At the ML-DFT (r2SCAN) level, an isolated Ga solute atom in α-aluminum shows an impurity solution energy relative to its pure element of 0.3 eV.

At the ML-DFT (r2SCAN) level, an isolated Cr solute atom in bcc tungsten shows an impurity solution energy relative to its pure element of 0.4 eV.